All values below are estimates from a machine-learned model of what the named method would give, not calculations or measurements. Some random noise has been added.

Here the segregation energy (final minus initial energy as the dopant leaves the semiconductor interior for the best interface site) for an interstitial Ni atom at the interface of Si(001) with an overlayer of Lu (remark: an idealized interface) is given by surrogate r2SCAN as about -1.83 eV.
For a system consisting of a single Ru interstitial at the interface between NbCr2 and Si(001) (remark: an idealized interface), the surrogate r2SCAN interfacial segregation energy is -3.8 eV.
For a monovacancy with two C and one Be substituted in its first shell in silicon, surrogate HSE06 gives the cluster binding energy (isolated neutral vacancy and dopants minus the neutral cluster) as 2.22 eV.
For the binding energy (cost of moving the two defects far apart, all species neutral) of the first-neighbour pair formed by Li at a site normally held by Al and Ca at a site normally held by Al in Al2O3 (R-3c), surrogate HSE06 yields -0.92 eV.
For reference, the surrogate HSE06 defect-defect binding energy for the 1NN complex of substitutional Ti on the Si site with the In_Si substitutional defect in Si (remark: all defects neutral) is about 0.1 eV.
